Estimated by a model fitted to DFT

ML-estimated HSE06 run on wurtzite AlN in P63mc, Ag on Al's site next to Ga on Al's site finished: pair binding energy (neutral pair from neutral constituents, isolated defects minus complex) = 0.06 eV
ML-estimated r2SCAN run on monoclinic ZrO2, V_Zr-mediated Al_Zr diffusion, net charge -5 finished: migration barrier = 2.2 eV
ML-estimated HSE06 run on tetragonal SrTiO3 in I4/mcm, tetragonal, N-Sn pair (N_O–Sn_Ti) (remark: shallow levels aren't counted) finished: transition level (5+/4+) above Ev = 1.11 eV
surrogate HSE06 run on monoclinic HfO2 in P21/c, Y on Hf's site next to interstitial Li finished: pair binding energy ((Y_Hf-Li_i)[2−] from Y_Hf[−] + Li_i[−], isolated defects minus complex) = -0.02 eV
ML-predicted HSE06 run on corundum (Al2O3), K-Ti pair (K_Al–Ti_Al) finished: pair binding energy (neutral pair from neutral constituents, isolated defects minus complex) = 3.5 eV
surrogate HSE06 run on zircon-type HfSiO4, Ga-Y pair (Ga_Hf–Y_Hf) finished: pair binding energy (neutral pair from neutral constituents, isolated defects minus complex) = 0.7 eV
surrogate HSE06 run on zinc-blende SiGe in F-43m, interstitial Cu next to interstitial O, an ordered alloy finished: pair binding energy (neutral pair from neutral constituents, isolated defects minus complex) = 0.32 eV
estimated HSE06 run on BN in F-43m, Zn on B's site next to interstitial C (remark: shallow levels aren't counted) finished: acceptor level (0/−) above Ev = 3.13 eV